Values estimated by a neural network (not calculations):

## KBa4B3O9 [#40]
ML-DFT (r2SCAN) results
isochoric specific heat at 298 K: 0.402 J/(g K)